According to ML-r2SCAN+rVV10, monolayer Sb₂Te₃ in contact with ZrSiSe has an unrelaxed work of separation W_sep of 0.31 J/m^2.